Machine-learning estimates, not calculations

{"compound": "baddeleyite-type HfO2", "system": "one N atom in an interstitial position in the first coordination shell of a vacancy on the O sublattice", "method": "ML-HSE06", "binding energy (positive if they attract) (v_O(+2) + N_i(-1) → v_O–N_i(+1)) [eV]": 2.39}